Surrogate-model predictions

compound; system; theory; binding energy of the +2 complex [eV]
cuprite Cu2O; C on O's site next to Cu on O's site; ML-HSE06; 1.65